Estimates, from a fitted model

For each compound: ML-estimated longitudinal sound velocity [km/s]; ML-estimated Debye temperature Θ_D [K]; ML-estimated total thermal conductivity [W/(m K)]; ML-estimated atomic volume [Å³ per atom]; ML-estimated rigidity modulus [GPa]
AgRb₂H₃ is 2.77 180 1.4 21.9 8.8
Ti₃AuCN is 6.3 460 17 12.45 104
K₈Zn₁₆.₆₇Cu₁.₃₃Sb₂₈ is 3.42 210 1.3 28.3 19.4
Ca3Bi2(GeO4)3 is 4.77 360 1.7 14.14 37.0
Ho₃NiB₃₆C₂ is 9.8 830 22 8.34 141
H₁.₂₅F₀.₇₅ is 3.29 240 3.8 9.78 4.92
Na₅Te₃ is 3.26 200 1.3 29.8 11.6
MgSi₀.₈Ge₀.₂N₂ is 9.7 820 12 10.88 104
CaSe₄W is 2.99 170 1.5 26.5 13.4
TbTmSe₃ is 3.87 230 1.1 25.0 31.6
SrH₂O₂ is 4.34 340 8 11.96 19.6
Ti₀.₉V₀.₁ is 5.8 330 11 17.20 38.4
CaCo₁.₂₁Fe₀.₇₉As₂ is 4.55 260 8 16.82 38.3
Co2GeH2O5 is 5.6 440 3.5 10.33 37.2
monoclinic Zr₂CoP (space group P2₁/m) is 6.2 410 15 16.72 84
W₀.₉₆Ta₀.₀₄ is 5.1 380 110 15.86 159
Cs₃SbTeS₃ is 2.36 120 0.50 38.9 6.1
Cu₂SiH₂S₅ is 4.99 310 1.8 17.35 20.3
Hf₀.₈Mo₂Zr₀.₂ is 5.2 340 50 17.98 74
Ge0.87Mn0.05Sb0.08Te0.97O0.03 (space group R3m) is 3.14 200 1.0 27.5 18.5
ScCuSe₂ is 4.44 250 2.2 20.8 30.9
LiBi₂Cl₇ is 2.82 170 0.54 25.6 10.1
Cr₄Te₂Se₅ is 3.80 240 2.3 21.1 28.5
Rh0.8S0.2 is 5.4 320 12 14.06 72